crystal; symmetry; functional; inverse volume compressibility [GPa]
Mn₂GeC; P6₃/mmc, no. 194; ML-r²SCAN; 161